Surrogate-model predictions

formula  symmetry  system  functional  result
fluorite CaF2  -  interstitial Sn in charge state +4  estimated r2SCAN  diffusion barrier 2.49 eV
HfO2  P21/c  migration of interstitial Si, monoclinic, charge -2  ML-predicted r2SCAN  migration barrier 1.96 eV
LiTaO3  R3c  interstitially diffusing Na [+1], rhombohedral  ML-r2SCAN  energy barrier for diffusion (excluding formation) 1.59 eV
Sc2O3  Ia-3  Fe on interstitial sites in charge state 0, bixbyite  surrogate r2SCAN  kinetic barrier to long-range diffusion 0.94 eV
SiC  P63mc  As in interstitial configuration carrying total charge -1, 4H  ML-predicted r2SCAN  long-range migration barrier 1.89 eV
Si2N2O  -  W in interstitial configuration in the +3 charge state, orthorhombic  surrogate HSE06  migration enthalpy 1.14 eV
CoSi2  -  Au_Si-V_Si pair, fluorite-type  ML-r2SCAN  migration barrier 1.94 eV
rock-salt TiC  -  vacancy-assisted Sn on Ti sites (with V_Ti)  ML-r2SCAN  migration energy 5.19 eV
MgO  -  interstitial Mn atom in charge state 0, rock-salt  surrogate r2SCAN  rate-limiting migration barrier 0.25 eV
YF3  Pnma  S on the F site paired with a F vacancy [0], orthorhombic  surrogate r2SCAN  hopping barrier for long-range diffusion 1.15 eV
ZnS  F-43m  interstitially diffusing W with charge +6, zinc-blende  estimated HSE06  rate-limiting migration barrier 2.18 eV
HfZrO4  Pc  migration of interstitial bismuth, ordered ferroelectric, charge +5  ML-estimated r2SCAN  rate-limiting migration barrier 2.61 eV